Surrogate-model predictions

surrogate r2SCAN+rVV10 gives MgPd (100) on beryllium oxide (10-10) (remark: this method failed a lab check: work of separation) a work of separation of 0.93 J/m².

surrogate r2SCAN+rVV10 gives PtSn (10-10) on terbium arsenide (100) a work of separation of 1.16 J/m².

surrogate r2SCAN+rVV10 gives Im-3m V(110) on Pnnm In4Te3(010) (remark: this method failed a lab check: work of separation) a work of separation of 2.04 J/m².

surrogate r2SCAN+rVV10 predicts that Cd(0001) on YAlO3(100) (orthorhombic perovskite structure) (remark: this method failed a lab check: a work of adhesion's change between two substrates) has a work of separation of 0.69 J/m².

surrogate r2SCAN+rVV10 predicts that YZn (100) on germanium (111) (remark: this method failed a lab check: work of separation) has a work of separation of 2.83 J/m².

surrogate r2SCAN+rVV10 predicts that Fm-3m Cu(100) on Fddd TiSi2(010) has a work of separation of 2.92 J/m².

surrogate r2SCAN+rVV10 predicts that trimolybdenum silicide (100) on YPd3 (111) has a work of separation of 3.38 J/m².

surrogate r2SCAN+rVV10 gives the interface between CuAu (101) and TiAl-terminated Ti3AlC (001) (antiperovskite type) (remark: this method has passed no lab check, and failed one on pairs that react) a work of separation of 2.97 J/m².

surrogate r2SCAN+rVV10 predicts that calcium hydride bromide (001) on hexagonal molybdenum disulfide (0001) has a work of separation of 0.25 J/m².

surrogate r2SCAN+rVV10 gives R-3 ZnPtF6(01-12) on Pnma GdScO3(110) a work of separation of 1.5 J/m².

surrogate r2SCAN+rVV10 predicts that I4/m Ti5Te4(110) on P4/mbm Nb3Si2(111) has a work of separation of 1.99 J/m².

surrogate r2SCAN+rVV10 gives trimolybdenum silicide (100) on Ca2ZnN2 (001) (remark: this method failed a lab check: work of separation) a work of separation of 2.47 J/m².